Surrogate-model predictions

estimated HSE06 hybrid DFT predicts that the (B_Al–N_O) defect complex in theta-aluminum oxide (remark: shallow levels aren't counted) has a (+3/+1) defect level below the bottom of the conduction band of 5.52 eV.